Surrogate-model predictions (not calculations):

| Formula | Theory | Remark | Hole barrier height [eV] |
|---|---|---|---|
| Be2Fe on Ge(001) | ML-r²SCAN with HSE06 band edges | this method failed a lab check | 0.11 |
| TiCu2Al–InGaP2(001) interface | ML-r²SCAN with HSE06 band edges | this method failed a lab check | 1.07 |
| WB on CdSe(0001) | ML-r²SCAN with HSE06 band edges | this method failed a lab check | 1.66 |
| Ca2N on SiGe(001) | ML-r²SCAN with HSE06 band edges | this method failed a lab check | 0.49 |
| Ti2Pd–O-terminated diamond(111) interface | ML-r²SCAN with HSE06 band edges | this method failed a lab check | 2.08 |
| NbPt2 on Si(001), with segregated Sn | ML-r²SCAN with HSE06 band edges | this method failed a lab check | 0.52 |
| YGa6–AlAs(001) interface | ML-r²SCAN with HSE06 band edges | this method failed a lab check | 1.38 |
| Ti2Pd3–ZnS(110) interface | ML-r²SCAN with HSE06 band edges | this method failed a lab check | 2.15 |